Properties predicted by machine learning for possibly hypothetical materials.

At the ML-DFT-HSE06 level, Cl on O's site in BaY2O4 [Pnma] (remark: further charges may be stable) shows a transition level above valence band (+1/0) of 4.83 eV.
According to ML-r2SCAN with HSE06's shift, a-S0.58Te0.27Ge0.15 (remark: a learned potential made the glass; this method failed a lab check) has a predicted Tauc gap of 1.23 eV.
At the ML-DFT-r2SCAN level, the VPd3/InAlAs2(110) contact shows an interface energy of 0.18 J/m².
According to ML-DFT-r2SCAN, monoclinic Ti7Al2In3Ag7F44 [No. 15] has a static permittivity of 12.3.
According to ML-DFT-r2SCAN, amorphous Al85Ge15 oxide (remark: a learned potential made the glass) has a static dielectric constant of 8.8.
According to an ML model of a learned potential, a-Ga0.63Y0.37Ox has a density of 4.62 g/cm³.
According to ML-DFT-HSE06, orthorhombic LaSb3S4 [No. 65] has a predicted band gap of 0.00 eV.
According to ML-DFT-r2SCAN, the a-SiO2/a-HfO2 heterostructure with a ternary oxide interlayer of 75 cation% Mo and 25 cation% Gd (remark: a learned potential made the glass; this method failed a lab check; the HfO2 is largely crystalline) has a threshold shift of -0.271 V.
According to ML-r2SCAN+rVV10 with HSE06 band edges, an I-43d Cu15Si4(100)/P-4m2 InGaAs2(001) [zincblende (100)] stack (remark: this method failed a lab check) has an electron barrier of 0.17 eV.
According to ML-DFT-r2SCAN, amorphous silicon titanium scandium oxynitride (Si0.74Ti0.19Sc0.07O1.108N0.571) (remark: a learned potential made the glass) has a formation energy of -2.27 eV/atom.
At the ML-r2SCAN+rVV10 level, Fe2NiH3Pb3S7 [R-3c] shows a predicted band gap of 0.42 eV.
At the ML-r2SCAN+rVV10 level, a-Ge0.46Se0.25As0.23S0.06 (remark: a learned potential made the glass) shows a formation energy of -0.02 eV/atom.
According to an ML model of a dielectric-dependent hybrid + SOC, the β-Al1.25Ga0.75O3/β-Al1.25In0.25Ga0.5O3 heterojunction, pseudomorphic on β-Al0.25In0.25Ga1.5O3(001) (remark: this method failed a lab check) has a hole barrier from the first layer into the second of 0.03 eV.
According to ML-HSEsol, monoclinic LiGaPb2Se6 [No. 9] has a static permittivity of 19.1.
According to ML-r2SCAN+rVV10 with HSE06 band edges, Ga(010) on GeO2(100) (rutile structure) has an electron barrier of -0.11 eV.
According to ML-DFT-r2SCAN, the (112) face of monoclinic TaO2 [No. 14] has a work function of 3.84 eV.